{"compound": "Al2Ge2O7", "space_group": "C2/c, no. 15", "system": "P interstitial (P_i)", "method": "an ML model of the study of a defect (r²SCAN, against HSE06's band edges)", "remark": "further charges may be stable", "defect's formation energy in mid-gap, under the growth that favours it [eV]": 4.18}
{"compound": "AlS2Tl", "space_group": "I4/mcm, no. 140", "system": "antisite Tl on the Al sublattice (Tl_Al), under the most favorable growth conditions for the defect", "method": "ML-r²SCAN with HSE06 band edges", "remark": "further charges may be stable", "formation energy with Fermi level in mid gap [eV]": 1.05}
{"compound": "AuGaS2", "space_group": "Cc, no. 9", "system": "N-for-S substitution (N_S), under the most favorable growth conditions for the defect", "method": "ML-r²SCAN with HSE06 band edges", "remark": "further charges may be stable", "formation energy with Fermi level in mid gap [eV]": 2.53}
{"compound": "CaO3Ti", "space_group": "Pnma, no. 62", "system": "Cu interstitial (Cu_i)", "method": "an ML model of the study of a defect (r²SCAN, against HSE06's band edges)", "remark": "further charges may be stable", "defect's formation energy in mid-gap, under the growth that favours it [eV]": 2.08}
{"compound": "BN", "space_group": "P6_3mc, no. 186", "system": "H interstitial (H_i), under the most favorable growth conditions for the defect", "method": "ML-r²SCAN with HSE06 band edges", "remark": "further charges may be stable", "formation energy with Fermi level in mid gap [eV]": 5.33}
{"compound": "BaCu2SnS4", "space_group": "P3121", "system": "Sb on Sn's site, in the growth that favours it most", "method": "ML-r²SCAN with HSE06 band edges", "remark": "further charges may be stable", "formation energy with Fermi level in mid gap [eV]": 0.70}
{"compound": "antifluorite Mg2Si", "system": "O interstitial (O_i)", "method": "an ML model of the study of a defect (r²SCAN, against HSE06's band edges)", "remark": "further charges may be stable", "defect's formation energy in mid-gap, under the growth that favours it [eV]": 2.07}
{"compound": "Be2CaN2", "space_group": "I4/mcm, no. 140", "system": "Ca-site vacancy (V_Ca), under the most favorable growth conditions for the defect", "method": "ML-r²SCAN with HSE06 band edges", "remark": "further charges may be stable", "formation energy with Fermi level in mid gap [eV]": 2.96}